Machine-learning estimates, not calculations

Compound & Theory & Remark & Ideal work of separation (W$_{sep}$) [J/m^2] \\
\hline
As$_{2}$Te$_{3}$(100) (C2/m) covered by Te$_{2}$SO$_{7}$(010) (Pmn2$_{1}$) & surrogate r2SCAN+rVV10 & - & 0.1 \\
Pnma GaO2H(100) on Fm-3m PbS(100) & surrogate r2SCAN+rVV10 & - & 0.3 \\
Fd-3m Si(100) on P4/nmm LaCuOS(001) & surrogate r2SCAN+rVV10 & - & 2.3 \\
HfZrO$_{4}$(101) (P-1) [baddeleyite (-101)] covered by ThN(100) (Fm-3m) & surrogate r2SCAN+rVV10 & this method failed a lab check: work of separation & 1.7 \\